Values estimated by a neural network for materials that may not exist.

## ZrTa4Ti2CrSe16 (P-3, No. 147)
ML-r2SCAN+rVV10 results
bulk modulus B_0: 37 GPa

## ZnFe4Be8 (I4/mmm, No. 139)
ML-r2SCAN results
bulk modulus B_0: 137 GPa

## CaScMg2 (P4/mmm, No. 123)
ML-r2SCAN results
bulk modulus B_0: 36 GPa

## BaLa17In6O36 (P1)
ML-r2SCAN results
bulk modulus B_0: 123 GPa

## Ca6TeO5 (C2/m, No. 12)
ML-r2SCAN results
bulk modulus B_0: 88 GPa

## S3Au (Pmmn, No. 59)
ML-r2SCAN results
bulk modulus B_0: 24 GPa

## Al6Fe8Te5 (P-1)
ML-PBEsol results
bulk modulus B_0: 61 GPa

## Ba2Mn2O4(OH)F7 (P1, No. 1)
ML-r2SCAN results
bulk modulus B_0: 49 GPa